README: all listed values are machine-learned estimates of what the stated method would give and should not be cited as calculations or measurements. Some random noise has been added.

For the Pt interstitial bound to a cluster of one Mg substituted next to a vacancy in Ge (remark: all defects neutral), the incremental interstitial binding energy at the estimated HSE06 level of theory is 3.0 eV.
For the 1NN complex of the Co interstitial with Ni occupying one Ge site in germanium, the binding energy (cost of moving the two defects far apart, all species neutral) at the estimated HSE06 level of theory is 1.53 eV.
The estimated HSE06 pair binding strength (energy by which the neutral pair lies below its separate neutral constituents) for the first-neighbour pair formed by substitutional Se and the Bi-on-Ge substitution in Ge is 0.8 eV.
Method: estimated HSE06; property: pair binding energy (energy of the isolated neutral defects minus that of the neutral pair); structure: the Co-on-Ge substitution and the P_Si substitutional defect in adjacent positions in the SiGe lattice; value: about 1.9 eV.
The neutral binding energy (referenced to the two isolated neutral defects, positive if pairing is favoured) that estimated HSE06 assigns to one C atom in place of a host Ge atom and one Co atom in an interstitial position side by side in Ge (Fd-3m) is 1.0 eV.
The defect-defect binding energy that estimated HSE06 assigns to substitutional Nb on the Si site in the first coordination shell of one F atom in an interstitial position in Si (remark: all defects neutral) is 2.3 eV.
For one Hf atom in an interstitial position and Be at a site normally held by Si side by side in SiGe, the estimated HSE06 binding energy (drop in energy from two distant neutral defects to one neutral pair) is 1.87 eV.
Question: For one Nb atom in an interstitial position immediately neighbouring Bi occupying one Ge site in Ge, what is the pair binding energy (neutral charge states, negative if unbound) in estimated HSE06? Answer: 0.12 eV.
System: substitutional Ni on the Ge site and O at a site normally held by Si in adjacent positions in the SiGe, ordered as zinc blende (the real alloy is random) lattice (remark: all defects neutral); functional: estimated HSE06; defect-pair binding energy: 1.68 eV.
The estimated HSE06 data give the neutral complex binding energy for Ge at a site normally held by Si and substitutional Fe on the Si site in adjacent positions in the silicon lattice as about 0.24 eV.
Estimated HSE06 | one Ni atom in place of a host Si atom immediately neighbouring one As atom in place of a host Si atom in Si (remark: all defects neutral) | binding energy | 1.52 eV
For reference, the estimated HSE06 capture energy (drop in energy on adding one neutral interstitial to the neutral cluster) for interstitial C bound to a vacancy decorated with two Mg on adjacent substitutional sites in germanium is 3.82 eV.
[estimated HSE06] The pairwise binding energy for Ni occupying one Ge site as a nearest neighbour of a single Co interstitial in germanium (remark: all defects neutral) is 1.6 eV.
The value we adopt for the estimated HSE06 interstitial detachment energy (cost of moving the added interstitial far from the cluster, all species neutral) of an extra Li atom between lattice sites bound to the dopant-decorated vacancy Ge4V in silicon is 2.0 eV.
